Estimates, from a fitted model

For each compound: ML-estimated linear coefficient of thermal expansion [10⁻⁶/K]; ML-estimated coefficient of thermal conductivity [W m⁻¹ K⁻¹]; ML-estimated bulk modulus K [GPa]; ML-estimated formation enthalpy [eV/at.]
Ga1.41Fe0.59O3, 8.8 7.8 205 -2.1
Ni2NaSe2, 25.3 4.83 47.5 -0.56
Dy2S7C2, 14.0 1.53 38.6 -1.0
Pt0.27Ir0.73, 6.9 98 331 0.03
Ca4.95Yb0.05P3O12.89H0.89F0.09Cl0.04, 12.9 2.08 92 -3.2
Ti2CN4, 9.7 5.6 149 -0.9
CuBa2O3, 15.4 1.99 95 -2.3
Re2CuIn2O11, 9.1 2.96 114 -1.6
Fm-3m Ca0.1Cu0.9O, 9.4 3.49 148 -1.0
SSi2Al, 7.5 19.2 46.1 -0.58
VDyBa2O6, 7.8 2.54 115 -3.3
P-62m NiTiP, 11.3 7.8 179 -1.1
Cs3Br5Cl2, 45.1 0.406 9.6 -1.4
HfGd6TeO13, 9.6 1.21 137 -3.4
CeCdF6, 14.5 1.95 51 -3.3
Al6P, 14.0 34.2 81 -0.14